Values estimated by a neural network for real and hypothetical materials (not calculations)

Crystal & Symmetry & Method & Remark & Result \\
\hline
As$_{37}$Sb$_{18}$Te$_{14}$S$_{31}$ glass & - & ML-r2SCAN+rVV10 & a learned potential made the glass & mean coordination number (MCN) 2.6 \\
SrYMgTmO6 & P21 & ML-r2SCAN+U & 4f levels left out & estimated minimum direct energy gap 3.38 eV \\
amorphous Sn72Te28 oxide & - & ML-r2SCAN+rVV10 & a learned potential made the glass & average bond distance 2.035 Å \\
Gd$_{2}$YScW$_{2}$O$_{12}$ & Pna2$_{1}$ & ML-DFT-r2SCAN & - & magnetization M 0.000 Bohr magnetons per atom \\